Estimated by a model fitted to DFT

Formula	Theory	Remark	Result
Tl(0001) on C(111) (diamond structure)	ML-estimated r2SCAN+rVV10	this method failed its lab check	reversible work per unit area to separate the interface into two free surfaces 0.66 J/m²
hexagonal Re(10$\bar{1}$0)/tetragonal CoPt(100) stack	ML-estimated r2SCAN+rVV10	-	work per unit area to separate the interface into two free surfaces 4.77 J/m²
face-centered cubic Pd(111)/hexagonal YCu$_5$(10$\bar{1}$0) stack	ML-estimated r2SCAN+rVV10	-	work per unit area to separate the interface into two free surfaces 4.25 J/m²
α-GaGeTe(0001)/monoclinic Y$_2$Si$_2$O$_7$(010) stack	ML-estimated r2SCAN+rVV10	-	work per unit area to separate the interface into two free surfaces 0.43 J/m²
cubic TbHg(111)/hexagonal Nb$_5$N$_6$(0001) stack	ML-estimated r2SCAN+rVV10	-	work per unit area to separate the interface into two free surfaces 3.42 J/m²
antifluorite Na$_2$Te(111)/orthorhombic CaBr$_2$(010) stack	ML-estimated r2SCAN+rVV10	-	work per unit area to separate the interface into two free surfaces 0.2 J/m²
hexagonal ZnO(0001)B/hexagonal MoTe$_2$(0001) stack	ML-estimated r2SCAN+rVV10	-	work per unit area to separate the interface into two free surfaces 0.65 J/m²
L12-ordered CuAu$_3$(110)/B1 LuN(100) stack	ML-estimated r2SCAN+rVV10	this method failed a lab check: work of separation	work per unit area to separate the interface into two free surfaces 1.67 J/m²
body-centered cubic V(110)/tetragonal Sr$_2$TiO$_4$(001) stack	ML-estimated r2SCAN+rVV10	this method failed a lab check: work of separation	work per unit area to separate the interface into two free surfaces 1.57 J/m²
Fd-3m LuRh2(110) on Pm-3m CsBr(110)	ML-estimated r2SCAN+rVV10	this method failed a lab check: work of separation	work per unit area to separate the interface into two free surfaces 0.81 J/m²
hexagonal Sr(0001)/L12-ordered CuAu$_3$(111) stack	ML-estimated r2SCAN+rVV10	-	work per unit area to separate the interface into two free surfaces 2.3 J/m²
cubic Ir(111)/t-HfO$_2$(101) stack	ML-estimated r2SCAN+rVV10	this method failed a lab check: work of separation	work per unit area to separate the interface into two free surfaces 1.57 J/m²
Im-3m W(100) on P-3m1 HfS2(0001)	ML-estimated r2SCAN+rVV10	this method failed a lab check: work of separation	work per unit area to separate the interface into two free surfaces 2.09 J/m²
TiAl(101)/TaSi$_2$(10$\bar{1}$1) interface	ML-estimated r2SCAN+rVV10	this method has passed no lab check, and failed one on pairs that react	reversible work per unit area to separate the interface into two free surfaces 3.38 J/m²
cubic ScSe(100)/orthorhombic Ru$_2$Si(100) stack	ML-estimated r2SCAN+rVV10	-	work per unit area to separate the interface into two free surfaces 3.13 J/m²
tetragonal YSi$_2$(001)/D03 Fe$_3$Si(111) stack	ML-estimated r2SCAN+rVV10	-	work per unit area to separate the interface into two free surfaces 3.28 J/m²
Cu3Au-type NbIr$_3$(111)/wurtzite-derived Mg$_2$PN$_3$(100) stack	ML-estimated r2SCAN+rVV10	this method failed a lab check: work of separation	work per unit area to separate the interface into two free surfaces 1.83 J/m²
C49 ZrSi$_2$(021)/D03-ordered Fe$_3$Al(110) stack	ML-estimated r2SCAN+rVV10	-	work per unit area to separate the interface into two free surfaces 3.27 J/m²
P63/mmc Ti2GaN(0001) on F-43m SiC(110)	ML-estimated r2SCAN+rVV10	this method failed a lab check: work of separation	work per unit area to separate the interface into two free surfaces 4.46 J/m²
F-43m AlAs(111)B on P63mc PbI2(0001) [4H polytype]	ML-estimated r2SCAN+rVV10	-	work per unit area to separate the interface into two free surfaces 0.28 J/m²
trigonal Ti$_3$O(10$\bar{1}$0)/wolframite-type InNbO$_4$(010) stack	ML-estimated r2SCAN+rVV10	this method failed a lab check: work of separation	work per unit area to separate the interface into two free surfaces 3.29 J/m²
hexagonal NiAs(10$\bar{1}$1)/cubic AgCl(110) stack	ML-estimated r2SCAN+rVV10	this method failed a lab check: work of separation	work per unit area to separate the interface into two free surfaces 1.18 J/m²
cubic MgTe$_2$(110)/t-HfO$_2$(100) stack	ML-estimated r2SCAN+rVV10	-	work per unit area to separate the interface into two free surfaces 0.92 J/m²
Pt(001)/B-ended AlB$_2$(0001) interface	ML-estimated r2SCAN+rVV10	this method has passed no lab check, and failed one on pairs that react	reversible work per unit area to separate the interface into two free surfaces 3.76 J/m²